Approximate values from a learned model for real and hypothetical materials (not first-principles results):

We ran ML-r2SCAN+D4 on the (10-11) surface of HgZnAsBr (P31c) and found that its surface energy σ is 0.33 J/m². When a tetragonal MgTaNbO6(102) slab (P-421m) is calculated with ML-r2SCAN+rVV10, the surface energy σ is 1.38 J/m². When a cubic SrAl2(331) slab (Fd-3m) is calculated with ML-DFT-r2SCAN, the surface energy σ is 0.83 J/m². We ran ML-DFT-r2SCAN on a trigonal La3YSn4Ir2Pd2Pt2(10-12) slab (P-3m1) and found that its surface energy σ is 1.07 J/m².